{"compound": "tetragonal PdRu9Sb2", "space_group": "P4/mmm", "method": "ML-r²SCAN", "N(EF) including spin-orbit coupling [per eV per atom]": 0.9}
{"compound": "tetragonal AlNbV2", "space_group": "P4/mmm", "method": "ML-r²SCAN", "largest local spin moment inside an integration sphere [μ_B]": 1.8}
{"compound": "tetragonal Au2Hf4Zr", "space_group": "P42/mnm", "method": "ML-r²SCAN", "C_abs/V of a small sphere in water (700–1350 nm) [μm²/μm³]": 4.3}
{"compound": "monoclinic CoGe8Mn3Sc2Y6", "space_group": "Cm", "method": "ML-r²SCAN", "g(EF) [per eV per atom]": 0.41}